Within ML-r2SCAN+rVV10, the ML BiOCl/Rh(111) interface is found to have an unrelaxed separation energy per unit area of 0.57 J m⁻².

Fdd2 Sr3P4(100) on P212121 KAs(001) was studied in ML-r2SCAN+rVV10 (remark: this method failed a lab check), where its interfacial work of separation equals 0.55 J m⁻².

crystalline Mo3Ni on amorphous HfO2 was studied in ML-DFT-r2SCAN (remark: a learned potential made the glass), where its unrelaxed interfacial separation energy per unit area equals 2.61 J m⁻².

Within ML-DFT-r2SCAN, La5Bi2Sb2S (space group I4mm) is found to have a ρ(300 K) of 54 uOhm cm.

Within ML-r2SCAN+rVV10, monoclinic Cs2Na4Zn9F24 (space group Cc) (remark: without LO-TO splitting) is found to have a maximum zone-center phonon frequency (no LO-TO splitting) of 519 cm-1.

rhombohedral CeTa3MoN6(01-18) (space group R-3m) was studied in ML-DFT-PBEsol, where its specific surface energy equals 1.99 J m⁻².

the interface of β-Al0.5In0.25Ga1.25O3 with β-Ga1.25Al0.75O3 grown on β-AlGaO3(010) was studied in an ML model of a dielectric-dependent hybrid+SOC (remark: this method failed a lab check), where its band offset CBM(β-Al0.75Ga1.25O3) − CBM(β-Al0.5In0.25Ga1.25O3) equals 0.64 eV.

Within ML-r2SCAN+rVV10, amorphous W44Sb6Te23Se27 (remark: a learned potential made the glass) is found to have a volumetric mass density of 9.51 g/cm³.